Wherever a method is named below, the value is a machine-learned estimate of what it would give, not a calculation or measurement. Some random noise has been added.

The short answer is that the ML-predicted r2SCAN+rVV10 relaxed work of separation (cost per unit area of detaching the film, with the impurity on the more favourable face) for Mo2N(001) (anti-anatase structure) coated with Cu(111), with 0.15 ML of H at the boundary (remark: this method has passed no lab check, and failed one on pairs that react) is 2.7 J/m².
The work of separation after relaxation for NiAl(110) deposited over 7.3e14 S atoms per square centimetre on WSi2(001) (molybdenum disilicide structure) (remark: not checked against measurements), according to ML-predicted r2SCAN, is about 0.8 J/m².
For the Sc(0001)/TiSi-ended Mn5Si3-type Ti5Si3(0001) interface with Al at a dose of 1.4e15 cm^-2 (remark: this method has passed no lab check, and failed one on pairs that react), the interfacial work of separation (both surfaces relaxed, impurity retained by the one that binds it more strongly) at the ML-predicted r2SCAN+rVV10 level of theory is 2.7 J/m².
Within the ML-predicted r2SCAN approximation, the work of adhesion (energy per area to part the interface into relaxed surfaces, leaving the impurity where the energy is lower) for In(101) bonded to Sr-ended SrVO3(001) (cubic perovskite structure) with Mn at a coverage of 1/4 ML in between (remark: not checked against measurements) takes the value 0.5 J/m2.
The ML-predicted r2SCAN prediction for the separation energy per unit area (after relaxation, impurity kept on the side that minimizes the energy) of the Co(0001)/tetragonal zirconia-type ZrO2(001) interface with 11.6 atoms/nm² of C (remark: not checked against measurements) is 0.7 J/m2.
The ML-predicted r2SCAN+rVV10 functional places the relaxed work of separation (impurity left on the energetically preferred surface) for Nb(110) bonded to HfO2(101) (tetragonal zirconia structure) with O at 2/3 monolayer coverage in between (remark: this method failed a lab check: a work of adhesion's change between two substrates) at 1.5 J/m².
The table lists the ML-predicted r2SCAN relaxed work of separation (impurity left on the energetically preferred surface) for Ag(001) in contact with CuAl2-type Ta2B(101) across an interface containing 13.8 atoms/nm² of Cl (remark: not checked against measurements) as 0.9 J/m².
With exchange and correlation described by ML-predicted r2SCAN+rVV10, the relaxed film-substrate work of separation for the Pt(111)/fluorite-type CeO2(111) boundary decorated with 5.6e14 atoms/cm² of H (remark: this method failed a lab check: a work of adhesion's change between two substrates) is 1.17 J/m2.
In the case of Bi(0001)/C49-type HfSi2(111) with B at an areal density of 12.3 nm^-2 between film and substrate (remark: not checked against measurements), the relaxed adhesion energy (work per area to split the interface, minimized over which surface keeps the impurity) from ML-predicted r2SCAN is 0.44 J/m2.
The value we adopt for the ML-predicted r2SCAN work of separation after relaxation of the Sb(0001)/monazite-type LaPO4(010) interface with a sheet density of 7.0e14 C atoms per cm² (remark: not checked against measurements) is 0.0 J/m2.
ML-predicted r2SCAN predicts the relaxed work of separation (impurity left on the energetically preferred surface) for an overlayer of Ta(110) on ZrO2(001) (tetragonal zirconia structure) with Cl at an areal density of 3.9 nm^-2 at the buried interface (remark: not checked against measurements) to be about 0.18 J/m².
